La₂NTe(112) slab in No. 129 by ML-RPBE -> CO adsorption energy (RPBE) -1.32 eV
intermetallic CaPt₃(001) slab in No. 12 by an ML model of the study of adsorption in HSE06 (starting from r²SCAN's structures) -> H adsorption energy (HSE06) -0.81 eV
CaV2Ga3 in P6/mmm, (10-10) surface by ML-r²SCAN -> adsorption energy E_ads of C at the r2SCAN level 2.06 eV
intermetallic TaCo₆Sc(111) slab in No. 225 by ML-RPBE -> energy of hydrogen adsorption with the revised Perdew–Burke–Ernzerhof (RPBE) functional -0.70 eV
SbNb₄O₄(21̄1̄2) slab in No. 149 by ML-r²SCAN -> HCOO adsorption energy (r2SCAN) -2.88 eV
intermetallic Hf₆ZnGa₂(101̄0) slab in No. 189 by ML-RPBE -> energy of hydrogen adsorption with the revised Perdew–Burke–Ernzerhof (RPBE) functional -1.13 eV
thallium bismuth telluride Tl₂BiTe in No. 164, (0001) face by ML-RPBE -> energy of oxygen adsorption with the revised Perdew–Burke–Ernzerhof (RPBE) functional 1.50 eV
CuS (copper monosulfide) in No. 156, (101̄2) face by ML-r²SCAN -> adsorption energy E_ads of F at the r2SCAN level 0.44 eV
intermetallic Fe₂Ni₅Tl(201) slab in No. 55 by ML-RPBE -> CO adsorption energy (RPBE) -1.46 eV
VAl3 in Fm-3m, (110) surface by ML-RPBE -> energy of nitrogen adsorption with the revised Perdew–Burke–Ernzerhof (RPBE) functional -1.05 eV
bismuth nickel selenide BiNiSe in No. 198, (100) face by an ML model of the study of adsorption in HSE06 (starting from r²SCAN+rVV10's structures) -> O adsorption energy (HSE06) 1.78 eV
intermetallic ScNiTi(0001) slab in No. 166 by ML-RPBE -> energy of hydrogen adsorption with the revised Perdew–Burke–Ernzerhof (RPBE) functional -0.70 eV
yttrium iron silicide YFeSi₃ in No. 107, (110) face by ML-r²SCAN -> adsorption energy E_ads of H at the r2SCAN level -0.56 eV
intermetallic CuNi₃₆Ir₂W₂₈(101) slab in No. 45 by an ML model of the study of adsorption in HSE06 (starting from r²SCAN+rVV10's structures) -> O adsorption energy (HSE06) -1.20 eV
intermetallic Ca₂Ta₂Al(111̄) slab in No. 15 by an ML model of the study of adsorption in HSE06+D4 (starting from r²SCAN's structures) -> energy change on sulfur adsorption using the HSE06 hybrid functional with Grimme's D4 dispersion -3.62 eV
RbS₄Se₂(010) slab in No. 65 by ML-r²SCAN -> OOH adsorption energy (r2SCAN) 4.10 eV